Learned estimates of DFT results for known or invented materials (not first-principles results).

triclinic Sn$_2$BaSb$_2$ [P1] by ML-r²SCAN+rVV10 → zero-point energy 17 meV per atom
Ba2YAu6 [C2/m] by ML-r²SCAN → ε$_2$^inter(0.5 eV) 50
Fr2RbBi2Te4S12 [P1] by ML-r²SCAN with spin–orbit coupling → valence-band spin-splitting coefficient α 0.229 eV Å
cubic AuZn (110) deposited on tetragonal ZnGeAs$_2$ (101) by ML-r²SCAN+rVV10 with HSE06 band edges (remark: this method failed a lab check) → p-type Schottky barrier 0.3 eV
triclinic CuV$_8$P$_{12}$O$_{48}$ [P1] by ML-r²SCAN+U shifted to the HSE06 gap → birefringence at 589 nm 0.17
tetragonal BaAg$_2$SiS$_4$ [I$\bar{4}$2m] by ML-DD-r²SCANH with spin-orbit coupling → difference between the lowest direct and fundamental band gaps (E$_{dir}$ − E$_g$) in DD-r2SCANH 0.42 eV
Na2MgNp2CuTe6 [P1] by ML-r²SCAN+rVV10 → largest on-site spin moment (sphere-integrated) 3.6 Bohr magnetons
YPtAl4Sb2 [R-3m] by ML-r²SCAN → mean interband ε″ (800–2500 nm) 12
orthorhombic lead tetraborate (PbB$_4$O$_7$) [Pmn2$_1$] by ML-r²SCAN → vibrational free energy at 50 K 118 meV per atom
orthorhombic rubidium metatitanate (Rb$_2$TiO$_3$) [Cmcm] by ML-HSE06, of the electrons alone, at long wavelengths → Δn 0.12
cubic LiCl (100) on top of hexagonal WSe$_2$ (0001) by ML-r²SCAN+rVV10 with HSE06 band edges → conduction band offset of LiCl with respect to WSe$_2$ 3.6 eV
monoclinic Mg$_3$Te$_2$S [Cc] by ML-r²SCAN+rVV10 shifted to the HSE06 gap → limiting efficiency of a 0.5-micrometre-thick solar cell based on the direct absorption spectrum 2 %